ML-HSE06 with spin–orbit coupling gives the ZnSTe (Te fraction 0.375)/SiGe (Ge fraction 0.25) interface, strained to Ge (110) (remark: this method failed a lab check) a hole barrier from the first layer into the second of -0.64 eV. ML-HSE06 gives a (0001)-oriented rhombohedral Be1 Ce1 N2 surface in R-3m (from the bulk band edges) an ionization potential of 4.72 eV. ML-r²SCAN with HSE06 band edges gives antimony at the tin position (Sb(Sn)) in rhombohedral Cd1 F6 Sn1 in R-3 (Δμ at the growth limit of lowest defect ΔH_f) (remark: further charges may be stable) a formation energy with Fermi level in mid gap of -1.34 eV. ML-r2SCAN predicts that a neutral germanium vacancy defect (Vac(Ge)) in tetragonal Ag1 Ga1 Ge8 Pt5 Sr2 in P-42m (at the Ge-rich extreme) has a formation energy of 0.65 eV. ML-r2SCAN gives the Au3Al/amorphous Al2O3 interface, with 2 O/nm² at the interface (remark: a learned potential made the glass) a unrelaxed work of separation of 2.46 J/m². ML-HSE06 predicts that monoclinic Na1 Ni1 Po2 Si1 in P2_1 has an electronic permittivity of 11.8. ML-r²SCAN+rVV10 with HSE06 band edges predicts that Au(111) deposited on Ti-terminated CaTiO3(010) has an electron barrier of 1.00 eV. ML-r²SCAN+rVV10 with HSE06 band edges predicts that the RuO2(100) (P4_2/mnm)/Th3Sb4(110) (I-43d) interface (remark: this method failed a lab check) has an electron barrier of 0.16 eV. ML-HSE06 predicts that a nitrogen vacancy defect (Vac(N)) in tetragonal N11 Si6 Sm3 in P4bm (remark: further charges may be stable; 4f levels left out) has a transition level above valence band (+1/0) of 3.41 eV. ML-r²SCAN+rVV10 with HSE06 band edges gives 1L-SnO on a graphite electrode (remark: this method failed a lab check) an electron barrier of 2.38 eV. ML-r²SCAN+rVV10 predicts that monoclinic Pa1 Se5 Tl5 in C2/m has a hole mass of 1.00 m_e. ML-r2SCAN gives a (10-12)-oriented hexagonal Si1 V3 Zr2 surface in P6_3/mmc a work function of 3.52 eV.